In place of calculations or measurements, all entries below give a machine-learned model's estimate of what the named method would yield. Some random noise has been added.

Estimated HSE06 predicts the neutral-state binding energy for the 1NN complex of Na at an interstitial site with one Ru atom in place of a host Ga atom in GaAs (F-43m) to be 0.7 eV.
Question: For the B_Si substitutional defect in the interfacial region of RhGa/Si(001) (remark: an idealized interface), what is the interfacial segregation energy in estimated r2SCAN? Answer: -0.71 eV.
According to estimated HSE06, the total cluster binding energy for a single BZnV defect in silicon (remark: all defects neutral) equals 2.4 eV.
The estimated HSE06 neutral complex binding energy for Cu at an interstitial site paired with the Si_O substitutional defect at nearest-neighbour distance in Al2O3 (R-3c) is about 4.5 eV.
Modelling a pair of adjacent defects in monolayer WSe2 comprising substitutional B on the W site and one Te atom in place of a host Se atom with estimated HSE06, one finds that the pair stabilization energy (energy saved by combining two neutral defects into a neutral complex) is 0.9 eV.
[estimated HSE06] The defect binding energy (pair and separate parts all uncharged, positive means bound) for fluorite CaF2 containing the Y-on-Ca substitution and the V_F defect as nearest neighbours is -0.4 eV.
In the case of one Zr atom in an interstitial position with a substitutional Cl atom as its nearest neighbour in germanium (remark: all defects neutral), the defect-defect binding energy from estimated HSE06 is 2.68 eV.
Estimated HSE06 predicts the neutral-interstitial binding energy for an extra Fe atom between lattice sites held at a vacancy whose nearest neighbours include four Bi in Si to be about 0.8 eV.
The short answer is that the estimated r2SCAN relaxed separation energy per unit area for Pb(001) on Ta-ended aluminium diboride-type TaB2(0001) with 1/2 ML of S trapped beneath the film (remark: not checked against measurements) is 0.8 J/m².
The estimated r2SCAN work of separation for a film of Ru(0001) on Nb2O5(111) (B-type pentoxide structure) with O at a dose of 1.4e15 cm^-2 at the interface (remark: not checked against measurements) is about 0.0 J/m².
